Machine-learning estimates (not first-principles results).

* Sc2IrSi in Immm, No. 71: ML-DFT-r2SCAN shear modulus μ 58 GPa
* Y2Hf2GeAs6N in P-4m2, No. 115: ML-DFT-r2SCAN shear modulus μ 51 GPa
* Si17H13CuN3O6 in C2, No. 5: ML-r²SCAN+rVV10 shear modulus μ 15.3 GPa
* AlGe2Bi in I-42d, No. 122: ML-r²SCAN+rVV10 shear modulus μ 29.8 GPa